- TaB₂–Si(111) interface: ML-r2SCAN specific interfacial energy 1.28 J/m²
- AlCdF₅ in P2₁/c, point defect V_F: ML-HSE06 (remark: further charges may be stable) (+/0) thermodynamic transition level above the valence band edge 5.81 eV
- amorphous SiO₂ with a largely disordered La₃Cu overlayer: ML-r2SCAN (remark: a learned potential made the glass) work of adhesion Wad for rigid separation 3.34 J/m²
- BiAuKBr in C2/m: ML-r2SCAN+rVV10 ΔEf -0.80 eV per atom
- NbCu₂KSe₄ in Ama2, point defect N_Se: ML-HSE06 (remark: further charges may be stable) (0/-) thermodynamic transition level above the valence band edge 0.61 eV
- K₂PbTe₂O₈ in R3: ML-r2SCAN bulk elastic modulus 53 GPa
- Hf₃Si₂–4H-SiC(0001̄) interface: ML-r2SCAN specific interfacial energy 1.85 J/m²
- amorphous HfSiO₄ with a crystalline TiWN₂ overlayer, with 7 interfacial O atoms per nm²: ML-r2SCAN (remark: a learned potential made the glass; this method failed a lab check) gate electrode EWF 5.81 eV
- β-Al0.5Ga1.5O3/β-Al0.75In0.5Ga0.75O3 on β-Al1.25In0.5Ga0.25O3(010): an ML model of a dielectric-dependent hybrid + SOC (remark: this method failed a lab check) ΔEv (β-Al₀.₅Ga₁.₅O₃ relative to β-Al₀.₇₅In₀.₅Ga₀.₇₅O₃) 0.05 eV
- RaGa₈Mg₇Ag₁₆F₅₆ in C2/m: ML-r2SCAN predicted band gap 2.26 eV
- Ca₂SeS in R3m: ML-HSE06 high-frequency dielectric constant ε∞ 3.86
- CdCuGeO₄ in P4₁22: ML-r2SCAN (remark: without LO-TO splitting) ω_max(Γ) 711 cm-1